Estimates from a network trained on simulations for known or invented materials (not simulated directly).

Task: estimate the ML-HSE06 with spin–orbit coupling result for Mg₀.₀₆₂₅Cd₀.₁₂₅Zn₀.₈₁₂₅O/MgₓZn₁₋ₓO (x = 0.25) (substrate: ZnO(0001)) (remark: this method failed a lab check).
Answer: valence band offset of Mg₀.₀₆₂₅Cd₀.₁₂₅Zn₀.₈₁₂₅O with respect to Mg₀.₂₅Zn₀.₇₅O 0.21 eV

Task: estimate the ML-HSE06 with spin–orbit coupling result for In0.3125Ga0.6875As0.375Sb0.625/In0.3125Al0.6875As on In0.375Ga0.625As(001) (remark: this method failed a lab check).
Answer: valence band offset of In₀.₃₁₂₅Ga₀.₆₈₇₅As₀.₃₇₅Sb₀.₆₂₅ with respect to In₀.₃₁₂₅Al₀.₆₈₇₅As 1.09 eV

Task: estimate the ML-HSE06 with spin–orbit coupling result for In₀.₆₈₇₅Ga₀.₃₁₂₅As₀.₇₅Sb₀.₂₅/AlₓGa₁₋ₓSb (x = 0.4375) (substrate: InP(001)) (remark: this method failed a lab check).
Answer: valence band offset of In₀.₆₈₇₅Ga₀.₃₁₂₅As₀.₇₅Sb₀.₂₅ with respect to Al₀.₄₃₇₅Ga₀.₅₆₂₅Sb -0.29 eV

Task: estimate the ML-HSE06 with spin–orbit coupling result for InₓGa₁₋ₓAs (x = 0.75)/InP (substrate: GaAs₀.₃₁₂₅Sb₀.₆₈₇₅(001)) (remark: this method failed a lab check).
Answer: valence band offset of In₀.₇₅Ga₀.₂₅As with respect to InP 0.38 eV

Task: estimate the ML-HSE06 with spin–orbit coupling result for InₓAl₁₋ₓAs (x = 0.4375)/InₓGa₁₋ₓP (x = 0.8125) (substrate: GaAs(001)) (remark: this method failed a lab check).
Answer: valence band offset of In₀.₄₃₇₅Al₀.₅₆₂₅As with respect to In₀.₈₁₂₅Ga₀.₁₈₇₅P 0.22 eV

Task: estimate the ML-HSE06 with spin–orbit coupling result for InₓGa₁₋ₓSb (x = 0.5)/InₓGa₁₋ₓAs (x = 0.9375) (substrate: GaSb(001)) (remark: this method failed a lab check).
Answer: valence band offset of In₀.₅Ga₀.₅Sb with respect to In₀.₉₃₇₅Ga₀.₀₆₂₅As 0.72 eV

Task: estimate the ML-HSE06 with spin–orbit coupling result for In₀.₆₂₅Al₀.₁₈₇₅Ga₀.₁₈₇₅As/In₀.₁₂₅Ga₀.₈₇₅As₀.₅₆₂₅P₀.₄₃₇₅ (substrate: In₀.₁₈₇₅Al₀.₈₁₂₅P(001)) (remark: this method failed a lab check).
Answer: valence band offset of In₀.₆₂₅Al₀.₁₈₇₅Ga₀.₁₈₇₅As with respect to In₀.₁₂₅Ga₀.₈₇₅As₀.₅₆₂₅P₀.₄₃₇₅ 0.34 eV

Q: What does ML-HSE06 with spin–orbit coupling give for MgS₀.₆₂₅Se₀.₂₅Te₀.₁₂₅/AlAs₁₋ₓSbₓ (x = 0.5625) (substrate: InP(001)) (remark: this method failed a lab check)?
A: The valence band offset of MgS₀.₆₂₅Se₀.₂₅Te₀.₁₂₅ with respect to AlAs₀.₄₃₇₅Sb₀.₅₆₂₅ is -1.77 eV.

Task: estimate the ML-HSE06 with spin–orbit coupling result for In₀.₁₂₅Al₀.₁₂₅Ga₀.₇₅As/ZnTe (substrate: GaSb(001)) (remark: this method failed a lab check).
Answer: valence band offset of In₀.₁₂₅Al₀.₁₂₅Ga₀.₇₅As with respect to ZnTe 0.32 eV

Q: What does ML-HSE06 with spin–orbit coupling give for InₓAl₁₋ₓAs (x = 0.8125)/In₀.₁₂₅Al₀.₅₆₂₅Ga₀.₃₁₂₅As₀.₃₁₂₅Sb₀.₆₈₇₅ (substrate: InP(001)) (remark: this method failed a lab check)?
A: The valence band offset of In₀.₈₁₂₅Al₀.₁₈₇₅As with respect to In₀.₁₂₅Al₀.₅₆₂₅Ga₀.₃₁₂₅As₀.₃₁₂₅Sb₀.₆₈₇₅ is -0.44 eV.

Q: What does ML-HSE06 with spin–orbit coupling give for In₀.₆₂₅Al₀.₁₈₇₅Ga₀.₁₈₇₅P/GaAs₁₋ₓPₓ (x = 0.0625) (substrate: In₀.₆₈₇₅Ga₀.₃₁₂₅P(001)) (remark: this method failed a lab check)?
A: The valence band offset of In₀.₆₂₅Al₀.₁₈₇₅Ga₀.₁₈₇₅P with respect to GaAs₀.₉₃₇₅P₀.₀₆₂₅ is -0.59 eV.

Task: estimate the ML-HSE06 with spin–orbit coupling result for In0.4375Ga0.5625As0.9375Sb0.0625/GaAs0.25Sb0.75 on InP(001) (remark: this method failed a lab check).
Answer: valence band offset of In₀.₄₃₇₅Ga₀.₅₆₂₅As₀.₉₃₇₅Sb₀.₀₆₂₅ with respect to GaAs₀.₂₅Sb₀.₇₅ -0.53 eV

Q: What does ML-HSE06 with spin–orbit coupling give for InₓGa₁₋ₓAs (x = 0.9375)/AlSb (substrate: GaSb(110)) (remark: this method failed a lab check)?
A: The valence band offset of In₀.₉₃₇₅Ga₀.₀₆₂₅As with respect to AlSb is -0.22 eV.

Q: What does ML-HSE06 with spin–orbit coupling give for AlAs₁₋ₓSbₓ (x = 0.0625)/CdₓMg₁₋ₓSe (x = 0.75) (substrate: InP(110)) (remark: this method failed a lab check)?
A: The valence band offset of AlAs₀.₉₃₇₅Sb₀.₀₆₂₅ with respect to Cd₀.₇₅Mg₀.₂₅Se is 0.81 eV.

Task: estimate the ML-HSE06 with spin–orbit coupling result for GaAs0.0625Sb0.9375/Al0.4375Ga0.5625Sb on InP(001) (remark: this method failed a lab check).
Answer: valence band offset of GaAs₀.₀₆₂₅Sb₀.₉₃₇₅ with respect to Al₀.₄₃₇₅Ga₀.₅₆₂₅Sb 0.15 eV

Q: What does ML-HSE06 with spin–orbit coupling give for In₀.₂₅Al₀.₇₅As₀.₄₃₇₅Sb₀.₅₆₂₅/InAs₁₋ₓPₓ (x = 0.875) (substrate: InP(001)) (remark: this method failed a lab check)?
A: The valence band offset of In₀.₂₅Al₀.₇₅As₀.₄₃₇₅Sb₀.₅₆₂₅ with respect to InAs₀.₁₂₅P₀.₈₇₅ is 0.63 eV.

Q: What does ML-HSE06 with spin–orbit coupling give for In₀.₃₁₂₅Ga₀.₆₈₇₅As₀.₂₅Sb₀.₇₅/In₀.₄₃₇₅Al₀.₅₆₂₅As₀.₇₅Sb₀.₂₅ (substrate: InP(001)) (remark: this method failed a lab check)?
A: The valence band offset of In₀.₃₁₂₅Ga₀.₆₈₇₅As₀.₂₅Sb₀.₇₅ with respect to In₀.₄₃₇₅Al₀.₅₆₂₅As₀.₇₅Sb₀.₂₅ is 0.73 eV.

Q: What does ML-HSE06 with spin–orbit coupling give for In0.3125Ga0.6875P/GaAs0.8125P0.1875 on In0.5Al0.5As(001) (remark: this method failed a lab check)?
A: The valence band offset of In₀.₃₁₂₅Ga₀.₆₈₇₅P with respect to GaAs₀.₈₁₂₅P₀.₁₈₇₅ is -0.30 eV.

Q: What does ML-HSE06 with spin–orbit coupling give for AlAs/InₓAl₁₋ₓP (x = 0.9375) (substrate: GaAs(001)) (remark: this method failed a lab check)?
A: The valence band offset of AlAs with respect to In₀.₉₃₇₅Al₀.₀₆₂₅P is -0.19 eV.

Task: estimate the ML-HSE06 with spin–orbit coupling result for In₀.₁₈₇₅Ga₀.₈₁₂₅As₀.₁₈₇₅Sb₀.₈₁₂₅/In₀.₃₇₅Al₀.₆₂₅As₀.₈₁₂₅Sb₀.₁₈₇₅ (substrate: InP(001)) (remark: this method failed a lab check).
Answer: valence band offset of In₀.₁₈₇₅Ga₀.₈₁₂₅As₀.₁₈₇₅Sb₀.₈₁₂₅ with respect to In₀.₃₇₅Al₀.₆₂₅As₀.₈₁₂₅Sb₀.₁₈₇₅ 0.86 eV

Task: estimate the ML-HSE06 with spin–orbit coupling result for In0.9375Al0.0625As0.375P0.625/In0.5625Al0.4375P on InP(001) (remark: this method failed a lab check).
Answer: valence band offset of In₀.₉₃₇₅Al₀.₀₆₂₅As₀.₃₇₅P₀.₆₂₅ with respect to In₀.₅₆₂₅Al₀.₄₃₇₅P 0.27 eV

Q: What does ML-HSE06 with spin–orbit coupling give for AlₓGa₁₋ₓAs (x = 0.625)/HgₓCd₁₋ₓSe (x = 0.3125) (substrate: GaAs(110)) (remark: this method failed a lab check)?
A: The valence band offset of Al₀.₆₂₅Ga₀.₃₇₅As with respect to Hg₀.₃₁₂₅Cd₀.₆₈₇₅Se is -0.03 eV.

Q: What does ML-HSE06 with spin–orbit coupling give for In₀.₂₅Al₀.₁₂₅Ga₀.₆₂₅As/Al₀.₅Ga₀.₅As₀.₈₁₂₅Sb₀.₁₈₇₅ (substrate: GaAs(001)) (remark: this method failed a lab check)?
A: The valence band offset of In₀.₂₅Al₀.₁₂₅Ga₀.₆₂₅As with respect to Al₀.₅Ga₀.₅As₀.₈₁₂₅Sb₀.₁₈₇₅ is -0.03 eV.

Task: estimate the ML-HSE06 with spin–orbit coupling result for AlₓGa₁₋ₓSb (x = 0.125)/AlₓGa₁₋ₓSb (x = 0.0625) (substrate: ZnTe(001)) (remark: this method failed a lab check).
Answer: valence band offset of Al₀.₁₂₅Ga₀.₈₇₅Sb with respect to Al₀.₀₆₂₅Ga₀.₉₃₇₅Sb -0.04 eV

Q: What does ML-HSE06 with spin–orbit coupling give for InAs/GaP (substrate: GaAs(001)) (remark: this method failed a lab check)?
A: The valence band offset of InAs with respect to GaP is 0.63 eV.

Task: estimate the ML-HSE06 with spin–orbit coupling result for MgS/Al₀.₆₈₇₅Ga₀.₃₁₂₅As₀.₇₅Sb₀.₂₅ (substrate: Zn₀.₁₂₅Cd₀.₈₇₅Se(001)) (remark: this method failed a lab check).
Answer: valence band offset of MgS with respect to Al₀.₆₈₇₅Ga₀.₃₁₂₅As₀.₇₅Sb₀.₂₅ -2.19 eV

Q: What does ML-HSE06 with spin–orbit coupling give for GaAs₁₋ₓPₓ (x = 0.1875)/In₀.₄₃₇₅Ga₀.₅₆₂₅As₀.₅₆₂₅Sb₀.₄₃₇₅ (substrate: ZnSe(001)) (remark: this method failed a lab check)?
A: The valence band offset of GaAs₀.₈₁₂₅P₀.₁₈₇₅ with respect to In₀.₄₃₇₅Ga₀.₅₆₂₅As₀.₅₆₂₅Sb₀.₄₃₇₅ is -0.83 eV.

Task: estimate the ML-HSE06 with spin–orbit coupling result for AlₓGa₁₋ₓSb (x = 0.1875)/InP (substrate: InP(001)) (remark: this method failed a lab check).
Answer: valence band offset of Al₀.₁₈₇₅Ga₀.₈₁₂₅Sb with respect to InP 1.21 eV

Q: What does ML-HSE06 with spin–orbit coupling give for InAs₁₋ₓSbₓ (x = 0.125)/Al₀.₄₃₇₅Ga₀.₅₆₂₅As₀.₇₅Sb₀.₂₅ (substrate: In₀.₆₂₅Ga₀.₃₇₅As(110)) (remark: this method failed a lab check)?
A: The valence band offset of InAs₀.₈₇₅Sb₀.₁₂₅ with respect to Al₀.₄₃₇₅Ga₀.₅₆₂₅As₀.₇₅Sb₀.₂₅ is 0.23 eV.

Task: estimate the ML-HSE06 with spin–orbit coupling result for In0.3125Ga0.6875As/InAs on GaAs(001) (remark: this method failed a lab check).
Answer: valence band offset of In₀.₃₁₂₅Ga₀.₆₈₇₅As with respect to InAs -0.21 eV

Q: What does ML-HSE06 with spin–orbit coupling give for AlₓGa₁₋ₓN (x = 0.875)/In₀.₀₆₂₅Al₀.₈₁₂₅Ga₀.₁₂₅N (substrate: In₀.₀₆₂₅Al₀.₉₃₇₅N(101̄0)) (remark: this method failed a lab check)?
A: The valence band offset of Al₀.₈₇₅Ga₀.₁₂₅N with respect to In₀.₀₆₂₅Al₀.₈₁₂₅Ga₀.₁₂₅N is -0.17 eV.

Task: estimate the ML-HSE06 with spin–orbit coupling result for In₀.₄₃₇₅Al₀.₅₆₂₅As₀.₈₇₅Sb₀.₁₂₅/MgS₁₋ₓSeₓ (x = 0.75) (substrate: InP(001)) (remark: this method failed a lab check).
Answer: valence band offset of In₀.₄₃₇₅Al₀.₅₆₂₅As₀.₈₇₅Sb₀.₁₂₅ with respect to MgS₀.₂₅Se₀.₇₅ 1.91 eV